Values estimated by a neural network for known or invented materials (not calculations)

| formula | functional | remark | estimated E<sub>Tauc</sub> [eV] |
|---|---|---|---|
| a-Te-S-Co (21 at.% S and 16 at.% Co, balance Te) | ML-r2SCAN with HSE06's shift | a learned potential made the glass; this method failed a lab check | 0.8 |
| In-P metallic glass (35 at.% P, balance In) | ML-r2SCAN with HSE06's shift | a learned potential made the glass; this method failed a lab check | 0.7 |
| amorphous hafnium niobium yttrium oxide (Hf<sub>0.56</sub>Nb<sub>0.26</sub>Y<sub>0.18</sub>O<sub>2.04</sub>) | ML-r2SCAN with HSE06's shift | a learned potential made the glass; this method failed a lab check | 4.4 |
| amorphous hafnium zirconium magnesium oxide (Hf<sub>0.43</sub>Zr<sub>0.39</sub>Mg<sub>0.18</sub>O<sub>1.82</sub>) | ML-r2SCAN with HSE06's shift | a learned potential made the glass; this method failed a lab check | 5.3 |
| amorphous Si96Al4 oxynitride with 42% N | ML-r2SCAN with HSE06's shift | a learned potential made the glass; this method failed a lab check | 5.3 |
| amorphous tantalum silicon tungsten hafnium oxide (Ta<sub>0.7</sub>Si<sub>0.13</sub>W<sub>0.1</sub>Hf<sub>0.07</sub>O<sub>2.45</sub>) | ML-r2SCAN with HSE06's shift | a learned potential made the glass; this method failed a lab check | 4.5 |
| amorphous tantalum germanium oxide (Ta<sub>0.6</sub>Ge<sub>0.4</sub>O<sub>2.3</sub>) | ML-r2SCAN with HSE06's shift | a learned potential made the glass; this method failed a lab check | 4.9 |
| a-Se-As-Hf (34 at.% As and 25 at.% Hf, balance Se) | ML-r2SCAN with HSE06's shift | a learned potential made the glass; this method failed a lab check | 1.7 |
| amorphous Hf59Ni41 oxide | ML-r2SCAN with HSE06's shift | a learned potential made the glass; this method failed a lab check | 4.7 |
| amorphous Ta80Ge11W9 oxide | ML-r2SCAN with HSE06's shift | a learned potential made the glass; this method failed a lab check | 4.5 |
| amorphous Y38Si37La25 oxide | ML-r2SCAN with HSE06's shift | a learned potential made the glass; this method failed a lab check | 6.0 |
| amorphous titanium tungsten phosphorus oxide (Ti<sub>0.7</sub>W<sub>0.25</sub>P<sub>0.05</sub>O<sub>2.275</sub>) | ML-r2SCAN with HSE06's shift | a learned potential made the glass; this method failed a lab check | 4.0 |
| amorphous Ge37In33Se30 | ML-r2SCAN with HSE06's shift | a learned potential made the glass; this method failed a lab check | 0.3 |
| amorphous tellurium tin tungsten oxide (Te<sub>0.53</sub>Sn<sub>0.35</sub>W<sub>0.12</sub>O<sub>2.12</sub>) | ML-r2SCAN with HSE06's shift | a learned potential made the glass; this method failed a lab check | 3.6 |
| amorphous niobium silicon oxide (Nb<sub>0.7</sub>Si<sub>0.3</sub>O<sub>2.35</sub>) | ML-r2SCAN with HSE06's shift | a learned potential made the glass; this method failed a lab check | 4.4 |
| amorphous Sn67Sc19W14 oxide | ML-r2SCAN with HSE06's shift | a learned potential made the glass; this method failed a lab check | 3.5 |
| a-Hf<sub>21.5</sub>Ca<sub>20.7</sub>O<sub>46.3</sub>N<sub>11.6</sub> | ML-r2SCAN with HSE06's shift | a learned potential made the glass; this method failed a lab check | 3.9 |
| amorphous zirconium silicon aluminum hafnium oxide (Zr<sub>0.72</sub>Si<sub>0.12</sub>Al<sub>0.09</sub>Hf<sub>0.07</sub>O<sub>1.955</sub>) | ML-r2SCAN with HSE06's shift | a learned potential made the glass; this method failed a lab check | 5.2 |
| amorphous Te81Ti12Bi5Al2 oxide | ML-r2SCAN with HSE06's shift | a learned potential made the glass; this method failed a lab check | 3.6 |
| amorphous zirconium titanium aluminum lanthanum oxide (Zr<sub>0.46</sub>Ti<sub>0.23</sub>Al<sub>0.23</sub>La<sub>0.08</sub>O<sub>1.845</sub>) | ML-r2SCAN with HSE06's shift | a learned potential made the glass; this method failed a lab check | 4.5 |
| amorphous Mg41Ga15Se44 | ML-r2SCAN with HSE06's shift | a learned potential made the glass; this method failed a lab check | 2.2 |
| amorphous zinc calcium zirconium oxide (Zn<sub>0.65</sub>Ca<sub>0.21</sub>Zr<sub>0.14</sub>O<sub>1.14</sub>) | ML-r2SCAN with HSE06's shift | a learned potential made the glass; this method failed a lab check | 3.2 |
| a-Si<sub>23.5</sub>Al<sub>12.7</sub>O<sub>59.3</sub>N<sub>4.5</sub> | ML-r2SCAN with HSE06's shift | a learned potential made the glass; this method failed a lab check | 6.2 |
| a-Si<sub>3</sub>As<sub>2</sub> | ML-r2SCAN with HSE06's shift | a learned potential made the glass; this method failed a lab check | 1.3 |